These calculated values have been blurred a little, so none is exact

We ran approximate HSE on a C self-interstitial (Cᵢ) in 4H-silicon carbide and found that its double donor level (2+/+) above E_v is 1.58 eV.
We ran approximate HSE on the Sn–N complex (SnHf–NO) in monoclinic hafnium oxide (remark: some electrons of N_O–Sn_Hf(-3) may be the host's own) and found that its transition level (-/3-) above E_v is 5.11 eV.
When the O–Mg complex (ON–MgB) in BN (boron nitride) (F4̄3m, cubic) is calculated with approximate HSE (remark: at or just beyond a band edge in HSE06), the transition level (0/2-) above E_v is 6.07 eV.
We ran approximate HSE on the Si–P complex (SiN–PSi) in β-silicon nitride (remark: P_Si–Si_N(0) can rearrange into a lower defect; P_Si–Si_N(-1) can rearrange into a lower defect; P_Si–Si_N can rearrange into a lower defect) and found that its acceptor level (0/-) above E_v is 2.68 eV.
When the Cl–Sb complex (Clᵢ–Sb(Si)) in diamond cubic silicon (Fd3̄m, cubic) is calculated with approximate HSE (remark: Sb_Si–Cl_i(+2) is lower with its parts further apart), the transition level (2+/0) above E_v is 0.56 eV.
When Cl on O's site next to Hf on Ga's site in beta-Ga2O3 (C2/m) is calculated with approximate HSE (remark: the host may rearrange around Cl_O–Hf_Ga(0); at or just beyond a band edge in HSE06), the transition level (2+/0) above E_v is 4.38 eV.
We ran approximate HSE on N on P's site next to a vacancy of P in zinc-blende InP (F-43m) and found that its transition level (+/-) above E_v is 1.43 eV.
We ran approximate HSE on Al on Si's site next to Si on Hf's site in HfSiO4 (I41/amd) (remark: Al_Si–Si_Hf can rearrange into a lower defect) and found that its triple acceptor level (2-/3-) above E_v is 6.15 eV.
When the Hf–C complex (HfAl–CO) in α-alumina (R3̄c, rhombohedral) is calculated with approximate HSE (remark: C_O–Hf_Al(-3) has rearranged away from the named sites; the host may rearrange around C_O–Hf_Al(-3)), the transition level (-/3-) above E_v is 8.09 eV.
When the vacancy–Na complex (VF–NaCa) in CaF₂ (calcium fluoride) (Fm3̄m, cubic) is calculated with approximate HSE, the double acceptor level (-/2-) above E_v is 9.77 eV.
When the vacancy–Te complex (VAs–TeAs) in ZB gallium arsenide is calculated with approximate HSE (remark: the host may rearrange around Te_As–v_As(0); Te_As–v_As can rearrange into a lower defect), the transition level (2+/0) above E_v is 0.38 eV.
When the vacancy–Sr complex (VLa–SrLa) in rhombohedral lanthanum aluminate is calculated with approximate HSE, the transition level (3-/4-) above E_v is 0.97 eV.
When Sr on Hf's site next to W on Hf's site in HfZrO4 (Pc) (an ordered alloy) is calculated with approximate HSE (remark: some electrons of Sr_Hf–W_Hf(-5) may be the host's own; Sr_Hf–W_Hf(-5) may not be converged; some electrons of Sr_Hf–W_Hf(-6) may be the host's own; Sr_Hf–W_Hf(-6) may not be converged), the transition level (5-/6-) above E_v is 5.03 eV.
We ran approximate HSE on the vacancy–Hf complex (VLa–HfLa) in A-type lanthanum oxide and found that its triple acceptor level (2-/3-) above E_v is 4.62 eV.
We ran approximate HSE on Ga on Si's site next to Ga on Si's site in zinc-blende SiGe (F-43m) (an ordered alloy) and found that its acceptor level (0/-) above E_v is -0.16 eV.
We ran approximate HSE on the Si–N complex (SiGe–NGe) in diamond-cubic germanium (Fd3̄m, cubic) and found that its acceptor level (0/-) above E_v is 0.46 eV.